Learned estimates of DFT results for materials that may not exist:

ML-r²SCAN+D3 gives a-Ge0.23As0.36S0.41 (remark: a learned potential made the glass) a formation energy of -0.09 eV/atom.

ML-r²SCAN+D3 gives a-Si0.27Sb0.18Se0.47S0.08 (remark: a learned potential made the glass) a formation energy of -0.29 eV/atom.

ML-r²SCAN+D3 predicts that a-Ge0.29As0.17S0.54 (remark: a learned potential made the glass) has a formation energy of -0.18 eV/atom.

ML-r²SCAN+D3 predicts that a-Ge0.13As0.38Se0.49 (remark: a learned potential made the glass) has a formation energy of -0.05 eV/atom.